A fitted model's guesses.

tetragonal CoSn2(101) grown on orthorhombic LaFeO3(100) was studied in ML-r2SCAN+rVV10 (remark: this method failed a lab check), where its work of separation equals 0.9 J/m². Within ML-r²SCAN, La9In4BiO21 (Cmc21, orthorhombic) is found to have a mean electron mass of 1.3 m_e. Within ML-r2SCAN+rVV10, the interface between Ta(110) and ZrC(001) (remark: this method failed a lab check) is found to have a work of separation of 3.5 J/m². Al2GeTe4 (I4, tetragonal) was studied in ML-HSE, where its estimated band gap equals 1.7 eV. N on S's site in NaAgFe2S4 (Pc) was studied in ML-HSE (remark: further charges may be stable), where its transition level above valence band (0/-1) equals 0.7 eV. Within ML-r²SCAN, crystalline NbWC2/HfO2, interfacial oxygen 4.5 nm⁻² (remark: a learned potential made the glass) is found to have a unrelaxed work of separation of 2.8 J/m². the interface of InxGa1−xAs (x = 0.5) with In0.0625Al0.4375Ga0.5Sb, pseudomorphic on GaSb(001) was studied in ML-HSE06 + SOC (remark: this method failed a lab check), where its electron barrier from the first layer into the second equals 1.2 eV. Cr2SSe2 (0001) (R-3m, rhombohedral) (from the bulk band edges) was studied in ML-r2SCAN+rVV10, where its ionization energy equals 5.8 eV. the interface of LaLuO3 with LaGaxSc1−xO3 (x = 0.5), pseudomorphic on PbZrO3(001) was studied in an ML model of a dielectric-dependent hybrid + SOC (remark: this method failed a lab check), where its electron barrier from the first layer into the second equals -0.7 eV. Ba2Al3SnGe4 (P-4m2, tetragonal) was studied in ML-r²SCAN, where its energy of formation equals -0.4 eV/atom. amorphous Al58Si42 oxynitride with 38% N was studied in an ML model of a learned potential, where its density equals 2.9 g/cm³. YO2Cl3 (P21/c, monoclinic) was studied in ML-r2SCAN+U+rVV10, where its mean electron mass equals 7 m_e.